Machine-learning estimates, not calculations

Calculations on the nearest-neighbour pair of the Na_i defect and the P_Si substitutional defect in α-quartz SiO2 with estimated HSE06 yield a complex binding energy, P_Si(+1) + Na_i(+1) → P_Si–Na_i(+2) of -1.29 eV.
With ML-HSE06, we obtain for a complex of Si at a site normally held by Al and the Zr_Al substitutional defect at nearest-neighbour separation in θ-Al2O3 (remark: shallow levels aren't counted) a transition level above valence band (+1/0) of 5.08 eV.